ML estimates for materials that may not exist:

We ran ML-HSE06+D3 on Bi6Al6Sc5As3 in P-4m2 and found that its estimated bandgap energy is 0.00 eV.
We ran ML-HSEsol on IrCu4VK2Se8 in P21212 and found that its estimated bandgap energy is 1.04 eV.
When KPO3NH3 in P63 is calculated with ML-DFT-HSE06, the estimated bandgap energy is 7.04 eV.
When TaSc4As3O16 in Pmm2 is calculated with ML-DD-RSH-CAM with spin-orbit coupling, the estimated bandgap energy is 5.50 eV.
We ran ML-DFT-HSE06 on NpO8I2 in P21/c and found that its estimated bandgap energy is 3.53 eV.
We ran ML-DFT-HSE06 on YScTa2O8 in I-4m2 and found that its estimated bandgap energy is 5.29 eV.
When VBiRaSe5 in Cm is calculated with ML-G0W0 with spin-orbit coupling, the estimated bandgap energy is 1.40 eV.
When Ru6Fe3Ga13In6 in P3m1 is calculated with ML-DFT-HSE06, the estimated bandgap energy is 0.00 eV.
We ran ML-DFT-HSE06 on Tl2ZrIr3O12 in R-3m and found that its estimated bandgap energy is 0.00 eV.
We ran ML-DFT-HSE06 on Ru2GaNi2 in Imm2 and found that its estimated bandgap energy is 0.00 eV.
We ran ML-DFT-HSE06 on Co2La2Na2TeO10 in P21/c and found that its estimated bandgap energy is 2.96 eV.
When Ge19S22 in P-31c is calculated with ML-DFT-HSE06, the estimated bandgap energy is 1.20 eV.
We ran ML-DFT-HSE06 on Ni2IrCoY in I-4m2 and found that its estimated bandgap energy is 0.00 eV.
We ran ML-DFT-HSE06 on Hf3CeN4 in R-3m and found that its estimated bandgap energy is 0.00 eV.
When Pr2Si4O11 in P2/c is calculated with ML-DFT-HSE06 (remark: 4f levels left out), the estimated bandgap energy is 6.66 eV.
When WMgSr2O6 in C2/m is calculated with ML-DFT-HSE06, the estimated bandgap energy is 4.49 eV.
When Cs2NaMn3Cu4Pd2 in P-4m2 is calculated with ML-DFT-HSE06, the estimated bandgap energy is 0.00 eV.
When C6H10Cl2N2 in P-1 is calculated with ML-G0W0 from HSE06 with spin-orbit coupling, the estimated bandgap energy is 6.70 eV.
When Ag3SrBa2O6 in P4/mmm is calculated with ML-DFT-HSE06, the estimated bandgap energy is 0.00 eV.
We ran ML-DFT-HSE06 on InCu2Te2S in Cc and found that its estimated bandgap energy is 0.00 eV.
When La2Tl3SbSe6 in R3m is calculated with ML-DFT-HSE06, the estimated bandgap energy is 1.32 eV.
When Mg3Sr5Na2H18 in R-3 is calculated with ML-DD-RSH-CAM with spin-orbit coupling, the estimated bandgap energy is 4.87 eV.
When Ga7GeV7SiO28 in P1 is calculated with ML-DFT-HSE06, the estimated bandgap energy is 2.50 eV.
When Tl4Ge2Te7 in C2 is calculated with ML-DFT-HSE06, the estimated bandgap energy is 0.92 eV.